Neural-network predictions.

ML-r2SCAN+rVV10 run on amorphous Si59Fe21La20 oxide (remark: a learned potential made the glass) finished: density = 3.7 g/cm³
ML-r2SCAN+rVV10 run on amorphous As0.2Se0.77S0.03 (remark: a learned potential made the glass) finished: density = 4.2 g/cm³
ML-r2SCAN+rVV10 run on amorphous Zr0.81Na0.15Sr0.04O1.74 (remark: a learned potential made the glass) finished: density = 5.1 g/cm³
ML-r2SCAN+rVV10 run on amorphous calcium boron oxynitride (B/(Ca+B) = 0.24, N/(N+O) = 0.79) (remark: a learned potential made the glass) finished: density = 2.7 g/cm³
ML-r2SCAN+rVV10 run on amorphous Sn0.53Zr0.44Zn0.03O1.97 (remark: a learned potential made the glass) finished: density = 6.0 g/cm³
ML-r2SCAN+rVV10 run on amorphous silicon aluminum boron oxynitride (Al/(Si+Al+B) = 0.22, B/(Si+Al+B) = 0.19, N/(N+O) = 0.39) (remark: a learned potential made the glass) finished: density = 2.6 g/cm³
ML-r2SCAN+rVV10 run on amorphous Sn0.56Zn0.24La0.15Al0.05O1.66 (remark: a learned potential made the glass) finished: density = 6.3 g/cm³
ML-r2SCAN+rVV10 run on amorphous Zn0.54Si0.46O1.46 (remark: a learned potential made the glass) finished: density = 3.7 g/cm³
ML-r2SCAN+rVV10 run on amorphous Hf58Al25Zr17 oxynitride with 40% N (remark: a learned potential made the glass) finished: density = 7.9 g/cm³
ML-r2SCAN+rVV10 run on amorphous Nb56Hf34Ta10 oxide (remark: a learned potential made the glass) finished: density = 6.1 g/cm³
ML-r2SCAN run on amorphous Ni87P8Ti5 (remark: a learned potential made the glass) finished: density = 8.5 g/cm³
ML-r2SCAN+rVV10 run on amorphous Si60Nb33B7 oxide (remark: a learned potential made the glass) finished: density = 2.9 g/cm³
ML-r2SCAN+rVV10 run on amorphous In0.6Zn0.26Ga0.14O1.37 (remark: a learned potential made the glass) finished: density = 6.4 g/cm³
ML-r2SCAN+rVV10 run on amorphous Si0.03Se0.97 (remark: a learned potential made the glass) finished: density = 4.1 g/cm³
ML-r2SCAN+rVV10 run on amorphous silicon magnesium zirconium oxynitride (Mg/(Si+Mg+Zr) = 0.33, Zr/(Si+Mg+Zr) = 0.12, N/(N+O) = 0.55) (remark: a learned potential made the glass) finished: density = 3.3 g/cm³
ML-r2SCAN+rVV10 run on amorphous Zn47Ge23Sn21Si9 oxide (remark: a learned potential made the glass) finished: density = 5.2 g/cm³
ML-r2SCAN run on amorphous Fe0.85Zr0.08Bi0.07 (remark: a learned potential made the glass) finished: density = 8.0 g/cm³
ML-r2SCAN+rVV10 run on amorphous Si43Co35Sr20Hf2 oxynitride with 18% N (remark: a learned potential made the glass) finished: density = 4.0 g/cm³
ML-r2SCAN+rVV10 run on amorphous As78Zn22 oxide (remark: a learned potential made the glass) finished: density = 4.3 g/cm³
ML-r2SCAN+rVV10 run on amorphous Hf35Y25Al23As17 oxide (remark: a learned potential made the glass) finished: density = 6.3 g/cm³
ML-r2SCAN+rVV10 run on amorphous Ti0.66Si0.34O2 (remark: a learned potential made the glass) finished: density = 3.2 g/cm³
ML-r2SCAN+rVV10 run on amorphous Ga44Sb41W15 oxide (remark: a learned potential made the glass) finished: density = 5.7 g/cm³
ML-r2SCAN+rVV10 run on amorphous As0.15Sb0.26Te0.59 (remark: a learned potential made the glass) finished: density = 5.7 g/cm³
ML-r2SCAN+rVV10 run on amorphous Hf0.52Y0.29Mg0.19O1.665 (remark: a learned potential made the glass) finished: density = 7.4 g/cm³
ML-r2SCAN run on amorphous W0.43Fe0.41B0.16 (remark: a learned potential made the glass) finished: density = 13.6 g/cm³
ML-r2SCAN+rVV10 run on amorphous Sn0.68Si0.26Zr0.06O2 (remark: a learned potential made the glass) finished: density = 5.3 g/cm³
ML-r2SCAN+rVV10 run on amorphous Ge30Se49Si21 (remark: a learned potential made the glass) finished: density = 4.1 g/cm³
ML-r2SCAN+rVV10 run on amorphous Ge62B16Al13Zr9 oxide (remark: a learned potential made the glass) finished: density = 3.6 g/cm³
ML-r2SCAN+rVV10 run on amorphous Si0.89Ba0.06Zr0.05O1.94 (remark: a learned potential made the glass) finished: density = 2.6 g/cm³
ML-r2SCAN+rVV10 run on amorphous La77Si23 oxide (remark: a learned potential made the glass) finished: density = 5.6 g/cm³
ML-r2SCAN+rVV10 run on amorphous Ti0.86Si0.14O2 (remark: a learned potential made the glass) finished: density = 3.6 g/cm³
ML-r2SCAN run on amorphous Ni0.7Ba0.08P0.22 (remark: a learned potential made the glass) finished: density = 7.2 g/cm³